Machine-learning estimates, not calculations

rutile GeO2, Al occupying one Ge site paired with the P_O substitutional defect at nearest-neighbour distance; ML-predicted HSE06; binding energy of the pair in charge state 0: 0.41 eV